| crystal | symmetry | system | theory | remark | result |
|---|---|---|---|---|---|
| PtH6C4O4 | P21/m | (10-1) surface | ML-r²SCAN+rVV10 | - | E_surf 0.15 J/m^2 |
| CaY2TiN4 | #63 | - | ML-r2SCAN | - | hole effective mass 1.09 m0 |
| a-Si66H19N15 (2.344 g/cm3) | - | - | ML-r²SCAN+rVV10 | a learned potential made the glass | Young's modulus of elasticity 110 GPa |
| Ba3TiO5 | P-3 | - | ML-r2SCAN | - | average linear thermal expansivity at T = 300 K 13.2 10⁻⁶/K |
| NiSnTeS | #160 | - | ML-r²SCAN+rVV10 | without LO-TO splitting | ω_max(Γ) 314 cm-1 |
| film of IrO2 on Si (001) | - | - | ML-r²SCAN with HSE06 band edges | this method failed a lab check | electron injection barrier 0.56 eV |
| Rb2Sm2Te3WO16 | #15 | - | ML-r2SCAN | - | optical permittivity ε_opt 3.61 |
| SrYRbS3 | #62 | (101) surface | ML-r2SCAN | - | ionization potential (IP) 4.41 eV |